lutetium titanium oxide (Lu2Ti2O7) in #227 by ML-r2SCAN+U → effective mass of a hole (m*_h) 1.60 m0
Na2Si4MoN2O17 in #2 by ML-r2SCAN+rVV10 → effective mass of a hole (m*_h) 12.5 m0
calcium beryllium lead iodide (CaBePb2I8) in #62 by ML-r2SCAN+rVV10 → effective mass of a hole (m*_h) 1.92 m0
iron vanadium fluoride (FeVF5) in #136 by ML-r2SCAN+U → effective mass of a hole (m*_h) 15.0 m0